# Approximate values from a learned model

ML-HSE06 on a learned potential's paths predicts that diffusion of interstitial sulfur in CdBe3S4 [R3m, #160] (path: the easiest) has a migration energy barrier of 0.4 eV.
ML-r2SCAN with hybrid band edges gives Ga2AsSb covered by a-Y0.8Si0.2O1.16N0.29 (remark: a learned potential made the glass; this method failed a lab check) a CBO (barrier for electrons) of 2.3 eV.
ML-r2SCAN meta-GGA gives Ti2Ga3 on β-Ga2O3(-201) an interfacial energy of -0.3 J/m².
ML-r2SCAN meta-GGA gives Li solute in Cu at 550 K a free energy of grain boundary segregation of -0.2 eV.
ML-r2SCAN+U and HSE06 gives LaWO4 [Pmn21] a static dielectric constant ε0 of 27.
ML-r2SCAN meta-GGA predicts that Y12ThSb2TeS8 [R3m] has a bulk modulus B0 of 84 GPa.
ML-r2SCAN+rVV10 gives the Ta-terminated Ta2AlC(0001) (211 MAX type)–Al(001) interface (remark: this method failed a lab check) a W_sep of 4.3 J/m².
ML-r2SCAN meta-GGA predicts that amorphous Ni-Ta-P (46 at.% Ta and 4 at.% P, balance Ni) (remark: a learned potential made the glass) has a mass density (ρ) of 13.6 g/cm^3.